# Predictions of a model fitted to DFT for known or invented materials

Mg2CdN in Cmcm
functional: ML-r²SCAN, quasi-harmonic to first order
mean linear thermal expansion at 300 K by r2SCAN: 16.5 10⁻⁶/K

Rb4Zr2Te8Se in P1
functional: ML-r²SCAN+rVV10
remark: without LO-TO splitting
highest zone-center phonon frequency: 244 cm-1

Ta2Pd9Te in P4/mmm
functional: ML-r2SCAN meta-GGA
plasma frequency: 2.66 eV

Ba2VO3(PO4) in Cm
functional: ML-r2SCAN meta-GGA
remark: without LO-TO splitting
highest zone-center phonon frequency: 1075 cm-1